Properties predicted by machine learning for possibly hypothetical materials (not simulated directly).

When Cd on the Na site in tetragonal NaCd$_{2}$GaSe$_{4}$ [No. 121] (Δμ at the growth limit of lowest defect ΔH$_{f}$) is calculated with ML-r2SCAN+rVV10 with HSE06 band edges (remark: further charges may be stable), the defect formation energy E^f for a mid-gap Fermi level is -0.34 eV.

We ran ML-PBEsol + SOC on tetragonal SrZn$_{2}$Ge$_{2}$ [No. 129] and found that its resistivity ρ at 300 K is 19.1 μΩ cm.

We ran ML-DFT (r2SCAN) on Ca9As2Se6 [Cmcm] and found that its electronic part of the relative permittivity (ε$_{el}$) is 5.77.

We ran ML-r2SCAN+rVV10 on BL Lu$_{2}$N (remark: this method failed a lab check) and found that its separation energy per unit area is 0.435 J/m^2.